crystal  symmetry  system  functional  remark  result
Ag(001)/C-ended Ti₃AlC(001) (antiperovskite type) interface  -  -  ML-r2SCAN+rVV10  this method failed a lab check  separation work 2.20 J m-2
AlMg₂AgS₄  No. 31  -  ML-r2SCAN meta-GGA  -  average linear thermal expansion coefficient at 300 K 6.1 ppm/°C
Bi₂Se₃ monolayer/NiSi₂(110) interface  -  -  ML-r2SCAN+rVV10  -  Wad (unrelaxed) 0.42 J m-2
Ti2CH  P4/mmm  -  ML-r2SCAN meta-GGA  -  electron-phonon resistivity at 300 K 19.3 micro-ohm cm
PdS₂ monolayer/Cr(110) interface  -  -  ML-r2SCAN+rVV10 with HSE06 band edges  this method failed a lab check  Schottky barrier height for electrons 1.13 eV
SrGdO₄B  No. 62  -  ML-r2SCAN meta-GGA  -  optical dielectric constant 3.29
amorphous Zn52Si33Ba15 oxide  -  -  ML-r2SCAN with HSE06's shift  a learned potential made the glass; this method failed a lab check  predicted Tauc gap 3.86 eV
BeTe(001) contacted by Cu₂As  -  -  ML-r2SCAN meta-GGA  -  interface energy E_int 0.53 J m-2
La₀.₅Y₀.₅Al₀.₅Sc₀.₅O₃/Sr₀.₅Ca₀.₅SnO₃ heterostructure on KTa₀.₇₅Nb₀.₂₅O₃(001)  -  -  an ML model of a dielectric-dependent hybrid with spin–orbit coupling  this method failed a lab check  band offset CBM(Sr₀.₅Ca₀.₅SnO₃) − CBM(La₀.₅Y₀.₅Al₀.₅Sc₀.₅O₃) -2.51 eV
Al₃PSe₃  No. 36  (1 3 0) surface plane  ML-r2SCAN+rVV10  -  surface energy 0.69 J m-2
Be₂Na₄K₂O₅  No. 136  Li_{Be} center, in the growth environment that most promotes this defect  ML-r2SCAN with HSE06 band edges  further charges may be stable  formation energy with the Fermi level at midgap 0.16 eV
Fm-3m Pt(100) on Pnma Sb2Se3(101), fit 2  -  -  ML-r2SCAN+rVV10  this method failed a lab check  ideal work of separation (W_sep) 2.35 J m-2
cobalt tetraboride  No. 58  -  ML-r2SCAN meta-GGA  without LO-TO splitting  highest optical phonon frequency at Γ 1000 cm^-1
ordered Hf₀.₅Zr₀.₅O₂  No. 216  -  ML-PBE0  -  static dielectric constant 7.3
lithium orthoantimonate  No. 31  -  ML-r2SCAN meta-GGA  without LO-TO splitting  highest optical phonon frequency at Γ 744 cm^-1
BaRu2Si2  I4/mmm  (001) surface  ML-r2SCAN meta-GGA  -  work function Φ 1.40 eV
PtBiAgS₃  No. 19  (1 0 1) surface plane, from the bulk band edges  ML-r2SCAN meta-GGA  -  ionization potential (IP) 5.27 eV
GaSb/InAlSb (In content 50%) heterostructure on GaSb(001)  -  -  ML-HSE06 with spin–orbit coupling  this method failed a lab check  band offset CBM(In₀.₅Al₀.₅Sb) − CBM(GaSb) 0.37 eV
V₃Mg₂BiO₁₂  No. 15  -  ML-HSE06 hybrid DFT  -  optical dielectric constant 3.87
Nb₂Bi₂F₁₅  No. 1  -  ML-HSE06 hybrid DFT  -  E_form -2.91 eV/atom
Ni(111) on TaB(111) (CrB structure)  -  -  ML-r2SCAN+rVV10  this method failed a lab check  separation work 4.83 J m-2
amorphous P37Ge15Se48  -  -  ML-r2SCAN+rVV10  a learned potential made the glass  elastic modulus 18.6 GPa
Ca3Ga3NbSi2O14  P321  -  ML-r2SCAN meta-GGA  -  average lattice thermal conductivity κL at 300 K without isotope scattering (Boltzmann transport equation, r2SCAN) 1.23 W/mK
ZnS₀.₃₁₂₅Se₀.₅Te₀.₁₈₇₅/AlAsP (P content 31.25%) heterostructure on Ge(110)  -  -  ML-HSE06 with spin–orbit coupling  this method failed a lab check  band offset CBM(AlAs₀.₆₈₇₅P₀.₃₁₂₅) − CBM(ZnS₀.₃₁₂₅Se₀.₅Te₀.₁₈₇₅) 0.08 eV